Predictions of a model fitted to DFT (not calculations).

Calculations on a-SiO2–Y2O3–Al2O3–Sc2O3 (74.2 mol% SiO2, 13.8 mol% Y2O3, 6.3 mol% Al2O3, 5.7 mol% Sc2O3) with an ML model of a learned potential yield a ρ of 3.07 g cm⁻³.
Calculations on tetragonal AuNi2Sc (space group P4/mmm) with ML-r2SCAN yield a shear modulus of 75 GPa.